Estimates for ideal, clean interfaces

ML-estimated r2SCAN+rVV10 run on Pnma IrSi(011) on P42/mnm IrO2(101) finished: work of separation = 2.42 J/m²
ML-estimated r2SCAN+rVV10 run on PtGe(011) deposited on Tm(10-10) finished: work of separation = 3.97 J/m²
ML-estimated r2SCAN+rVV10 run on CuS2(100) deposited on SrHfO3(101) (remark: this method failed a lab check: work of separation) finished: work of separation = 0.79 J/m²
ML-estimated r2SCAN+rVV10 run on Se(10-10) deposited on Ba2TiSi2O8(100) finished: work of separation = 0.41 J/m²
ML-estimated r2SCAN+rVV10 run on Fe(110) deposited on BaZnF4(010) (remark: this method failed a lab check: work of separation) finished: work of separation = 0.64 J/m²
ML-estimated r2SCAN+rVV10 run on NbP(001) deposited on PtSb(10-10) finished: work of separation = 2.6 J/m²
ML-estimated r2SCAN+rVV10 run on PtCoO2(0001) deposited on ZrGeO4(001) (remark: this method failed a lab check: work of separation) finished: work of separation = 2.74 J/m²
ML-estimated r2SCAN+rVV10 run on Ccce AuSn4(110) on I41md NbP(001) finished: work of separation = 3.01 J/m²
ML-estimated r2SCAN+rVV10 run on I-42m V3S(100) on P6/mmm YCu5(11-21) finished: work of separation = 2.87 J/m²
ML-estimated r2SCAN+rVV10 run on NbO(100) deposited on TiS2(0001) (remark: this method failed a lab check: work of separation) finished: work of separation = 2.23 J/m²
ML-estimated r2SCAN+rVV10 run on I4/mmm NbPd3(001) on Fm-3m NdSe(100) finished: work of separation = 2.3 J/m²
ML-estimated r2SCAN+rVV10 run on HfH2(101) deposited on ScAl3(100) finished: work of separation = 2.51 J/m²
ML-estimated r2SCAN+rVV10 run on Hf3Al3C5(0001) deposited on YPO4(110) (remark: this method failed a lab check: work of separation) finished: work of separation = 1.74 J/m²
ML-estimated r2SCAN+rVV10 run on I4/mmm In(101) on Pm-3m PrB6(111) finished: work of separation = 1.04 J/m²
ML-estimated r2SCAN+rVV10 run on Cu3Al(001) deposited on ScS(100) finished: work of separation = 1.52 J/m²
ML-estimated r2SCAN+rVV10 run on P6/mmm TiB2(10-12) on I4/m Ba2CaWO6(110) (remark: this method failed a lab check: work of separation) finished: work of separation = 2.42 J/m²
ML-estimated r2SCAN+rVV10 run on Pm-3m ZrIr3(100) on P213 RhSi(110) finished: work of separation = 4.61 J/m²
ML-estimated r2SCAN+rVV10 run on PtSi(100) deposited on CuAu(110) finished: work of separation = 2.73 J/m²
ML-estimated r2SCAN+rVV10 run on CuTe(001) deposited on Ni(111) finished: work of separation = 1.49 J/m²
ML-estimated r2SCAN+rVV10 run on cubic CuI(110) deposited on ZnSnAs2(101) finished: work of separation = 0.46 J/m²
ML-estimated r2SCAN+rVV10 run on PtSn2(111) deposited on Ag2ZnSnS4(001) (remark: this method failed a lab check: work of separation) finished: work of separation = 0.86 J/m²
ML-estimated r2SCAN+rVV10 run on Fd-3m HfW2(100) on P63mc ZnO(11-20) (remark: this method failed a lab check: work of separation) finished: work of separation = 3.35 J/m²
ML-estimated r2SCAN+rVV10 run on Y2BiO2(001) deposited on MgAg(110) finished: work of separation = 1.86 J/m²
ML-estimated r2SCAN+rVV10 run on Cu(111) deposited on Pt(100) finished: work of separation = 4.15 J/m²
ML-estimated r2SCAN+rVV10 run on YCu5(0001) deposited on Ni3Ge(111) finished: work of separation = 3.65 J/m²
ML-estimated r2SCAN+rVV10 run on CuZn(110) on Sr-ended SrVO3(001) (cubic perovskite structure) (remark: this method has passed no lab check, and failed one on pairs that react) finished: work of separation = 0.96 J/m²
ML-estimated r2SCAN+rVV10 run on TiRu(111) deposited on PbSe(100) (remark: this method failed a lab check: work of separation) finished: work of separation = 2.37 J/m²
ML-estimated r2SCAN+rVV10 run on I-42m Cu2ZnSiTe4(001) on R-3m CuGaO2(01-12) finished: work of separation = 0.65 J/m²
ML-estimated r2SCAN+rVV10 run on hexagonal NbN(10-10) deposited on RuO2(110) finished: work of separation = 1.55 J/m²
ML-estimated r2SCAN+rVV10 run on TmAu(111) deposited on TiSi2(010) [Fddd] finished: work of separation = 3.12 J/m²
ML-estimated r2SCAN+rVV10 run on MoP2(111) deposited on Rb2PtCl6(110) (remark: this method failed a lab check: work of separation) finished: work of separation = 0.41 J/m²
ML-estimated r2SCAN+rVV10 run on Ru2Si(001) deposited on As2Te3(100) (remark: this method failed a lab check: work of separation) finished: work of separation = 1.59 J/m²